These calculated values have been blurred a little, so none is exact

| crystal | space group | system | method | remark | result |
|---|---|---|---|---|---|
| wurtzite aluminum nitride | No. 186 | Ca$_{\mathrm{Al}}$-V$_{\mathrm{Al}}$ associate | approximate HSE06 hybrid DFT | the host may rearrange around Ca_Al–v_Al(0); Ca_Al–v_Al can rearrange into a lower defect; v_Al can rearrange into a lower defect | binding energy (positive if they attract) (Ca_Al(0) + v_Al(0) → Ca_Al–v_Al(0)) 1.41 eV |
| monoclinic IGZO | No. 10 | Al$_{\mathrm{Zn}}$-F$_{\mathrm{i}}$ associate, alloy in an ordered configuration | approximate HSE06 hybrid DFT | F_i can rearrange into a lower defect | binding energy (positive if they attract) (between neutral defects) 1.87 eV |
| bixbyite indium sesquioxide | No. 206 | Ga$_{\mathrm{In}}$-Si$_{\mathrm{In}}$ associate | approximate HSE06 hybrid DFT | - | binding energy (positive if they attract) (Ga_In(0) + Si_In(+1) → Ga_In–Si_In(+1)) 0.38 eV |
| monoclinic HfO2 | P21/c | In on Hf's site next to interstitial H | approximate HSE06 hybrid DFT | - | binding energy (positive if they attract) (In_Hf(-1) + H_i(+1) → In_Hf–H_i(0)) 0.49 eV |
| diamond cubic Si | Fd-3m | Ag on Si's site next to interstitial H | approximate HSE06 hybrid DFT | - | binding energy (positive if they attract) (Fermi level at mid-gap) 1.1 eV |
| h-boron nitride | No. 194 | Al$_{\mathrm{B}}$-N$_{\mathrm{B}}$ associate | approximate HSE06 hybrid DFT | - | binding energy (positive if they attract) (Al_B(0) + N_B(+1) → Al_B–N_B(+1)) 0.48 eV |
| α-gallium(III) nitride | - | Mg$_{\mathrm{Ga}}$-Mn$_{\mathrm{Ga}}$ associate | approximate HSE06 hybrid DFT | - | binding energy (positive if they attract) (Mg_Ga(-1) + Mn_Ga(-1) → Mg_Ga–Mn_Ga(-2)) -0.57 eV |
| monoclinic zirconium oxide | No. 14 | C$_{\mathrm{O}}$-F$_{\mathrm{i}}$ associate | approximate HSE06 hybrid DFT | C_O–F_i(+3) can rearrange into a lower defect; C_O–F_i can rearrange into a lower defect; the host may rearrange around C_O(+4); F_i can rearrange into a lower defect | binding energy (positive if they attract) (C_O(+4) + F_i(-1) → C_O–F_i(+3)) 2.43 eV |
| zinc-blende GaSb | F-43m | Si on Sb's site next to a vacancy of Sb | approximate HSE06 hybrid DFT | Si_Sb–v_Sb can rearrange into a lower defect; v_Sb can rearrange into a lower defect | binding energy (positive if they attract) (Fermi level at mid-gap) 0.34 eV |
| alpha-quartz silicon dioxide | No. 154 | F$_{\mathrm{O}}$-Mg$_{\mathrm{Si}}$ associate | approximate HSE06 hybrid DFT | - | binding energy (positive if they attract) (F_O(+1) + Mg_Si(-1) → F_O–Mg_Si(0)) 3.46 eV |
| α-aluminium oxide | - | Cl$_{\mathrm{O}}$-O$_{\mathrm{i}}$ associate | approximate HSE06 hybrid DFT | Cl_O–O_i(+5) can rearrange into a lower defect; Cl_O–O_i(+5) has rearranged away from the named sites; Cl_O–O_i(+5) may not be converged; the host may rearrange around O_i(+2) | binding energy (positive if they attract) (Cl_O(+1) + O_i(+2) + 2 h⁺ → Cl_O–O_i(+5)) 0.13 eV |
| hexagonal lanthanum(III) oxide | - | N$_{\mathrm{O}}$-V$_{\mathrm{O}}$ associate | approximate HSE06 hybrid DFT | a level of v_O(-1) may be missing; a level of N_O–v_O may be missing | binding energy (positive if they attract) (N_O(-1) + v_O(-1) → N_O–v_O(-2)) -0.25 eV |
| wurtzite zinc(II) oxide | - | Cu$_{\mathrm{Zn}}$-Li$_{\mathrm{i}}$ associate | approximate HSE06 hybrid DFT | - | binding energy (positive if they attract) (between neutral defects) 1.38 eV |
| cubic calcium fluoride | No. 225 | La$_{\mathrm{Ca}}$-H$_{\mathrm{i}}$ associate | approximate HSE06 hybrid DFT | the host may rearrange around La_Ca–H_i(-1) | binding energy (positive if they attract) (La_Ca(0) + H_i(-1) → La_Ca–H_i(-1)) 0.69 eV |
| zinc-blende gallium(III) arsenide | - | B$_{\mathrm{Ga}}$-B$_{\mathrm{Ga}}$ associate | approximate HSE06 hybrid DFT | - | binding energy (positive if they attract) (between neutral defects) -0.18 eV |
| 4H-silicon carbide | - | Ge$_{\mathrm{Si}}$-Ge$_{\mathrm{Si}}$ associate | approximate HSE06 hybrid DFT | - | binding energy (positive if they attract) (Fermi level at the valence band's top) 0.01 eV |